Estimates, from a fitted model

For each compound: ML-estimated highest zone-centre phonon frequency [wavenumbers]; ML-estimated rigidity modulus [gigapascals]; ML-estimated Debye temperature θ_D [kelvin]
V2SnS4: 410 39.8 320
CsNaZrSi3H4O11: 2200 27.3 410
Be2Er2S5: 560 41.4 350
LiCuAs: 330 29.3 310
OIAl: 880 18.8 240
CdPPd5 (P4/mmm): 320 53 270
Ba6Mg7H26: 1300 27.2 380
H4IClO4: 2900 8.3 220